Approximate values from a learned model.

Ra2PdZrO6 [C2/m] was studied in ML-DFT (r2SCAN), where its formation energy equals -2.56 eV per atom.
hexagonal Nd3Mo2Y3 [#193] was studied in ML-DFT (r2SCAN), where its shear modulus equals 22.9 GPa.